Surrogate-model predictions

1. P63/mmc ScTe(10-13) on P-6m2 MoP(0001): surrogate r2SCAN+rVV10 W_sep 2.98 J m⁻²
2. monoclinic TaSb₂(001) covered by tetragonal Ta₅Si₃(101): surrogate r2SCAN+rVV10 W_sep 4.09 J m⁻²